crystal	symmetry	functional	result
chromium monoboride contact on cadmium selenide (0001)	-	ML-r2SCAN meta-GGA	interface energy 2.02 J/m²
UHfTi2Sb4	R3m	ML-r2SCAN meta-GGA	bulk modulus 85 GPa